Learned estimates of DFT results for possibly hypothetical materials (not simulated directly).

[ML-r2SCAN+rVV10] SrYAuTe₃ (Pnma), (010)-oriented surface: VBM depth below vacuum = 3.63 eV
[ML-r2SCAN+rVV10] Rb₂SiS₃ (C2/m), (311̄)-oriented surface: VBM depth below vacuum = 4.61 eV